At the ML-r2SCAN level, potassium metazirconate (K2ZrO3) (Cmcm, no. 63) shows a F_vib(600 K) of -103 meV/atom.